# Properties predicted by machine learning for materials that may not exist (not calculations)

ML-r²SCAN+rVV10 run on CuZn(110) on LaOCl(001) (matlockite structure) (remark: this method failed a lab check) finished: work of adhesion (at most twice the metal's surface energy) = 0.312 J/m²
ML-r²SCAN run on Pt₄Ru₈SnTi₃ (P4/mmm) finished: sunlight absorbed by an opaque piece = 33.9 %
ML-r²SCAN run on Ga₄Nb₄Ba₁₈Si₆N₅ (P2/m) finished: permittivity at 633 nm (ε1) = 5.9
ML-r²SCAN run on (110)-oriented ZrTiO₄ surface (Cm) finished: filled surface states above valence top = 0.217 eV
ML-r²SCAN+rVV10 and r²SCAN run on La₂BeTe₄ (I4̄2d) finished: hole polaron binding = 18.9 meV
ML-r²SCAN+rVV10 run on C₅H₅Cl₂CuNO (P2₁/c) finished: hydrostatic bulk modulus = 15 GPa
ML-r²SCAN + spin-orbit coupling run on ZrBaN₂ (P4/nmm) finished: r2SCAN gap with the coupling = 1.45 eV
ML-r²SCAN run on Sn₈AgLa₄ (Pmm2) finished: reflectance (450 nm) = 50.0 %
ML-r²SCAN+rVV10 run on P63/mmc C(0001) on 4H SiC(0001)B, fit 2 finished: shortest distance across = 2.69 Å
ML-r²SCAN and r²SCAN+rVV10 run on Zn₃MgTe₄ (P4̄m2) finished: birefringence = 0.005
ML-r²SCAN+rVV10 run on La7Te3As2P2 (P63/mmc) finished: states at Fermi level = 0.367 per eV per atom
ML-r²SCAN run on CuFe2 (Pnnm) finished: largest spin moment within a sphere = 2.84 μB